Estimated by a model fitted to DFT

hexagonal La2O3, interstitial Cr beside Te on the O site; surrogate HSE06 (remark: shallow levels aren't counted); thermodynamic charge transition level (-1/-2) from the valence band 5.08 eV
4H-SiC (P63mc), silver substituting for silicon paired with an As_C substitution; ML-predicted HSE06 (remark: shallow levels aren't counted); +1/0 charge-state transition energy above the VBM 0.49 eV
bulk hexagonal BN, substitutional Zr on the B site as a nearest neighbour of the O_N substitutional defect; ML-HSE06 (remark: shallow levels aren't counted); transition level above valence band (-1/-2) 5.31 eV
wurtzite AlN, Na at a site normally held by Al and the Si_N substitutional defect on neighbouring sites; ML-HSE06 (remark: shallow levels aren't counted); +4/+3 thermodynamic level (from VBM) 0.7 eV
monoclinic HfO2 (P21/c), Cd_Hf-La_Hf complex; ML-HSE06 (remark: shallow levels aren't counted); -1/-3 level relative to the VBM 1.7 eV
HfZrO4 (Pc), C on Zr's site next to Ta on Hf's site, an ordered alloy; estimated HSE06 (remark: shallow levels aren't counted); ε(+2/+1) − E_V 0.82 eV
zinc-blende GaP, Ge on Ga's site next to a vacancy of Ga; estimated HSE06 (remark: shallow levels aren't counted); E(+1/0) − E_VBM 0.13 eV
α-Al2O3, complex of sulfur substituting for oxygen and interstitial copper; surrogate HSE06 (remark: shallow levels aren't counted); (+1/-1) level measured from the valence band maximum 7.1 eV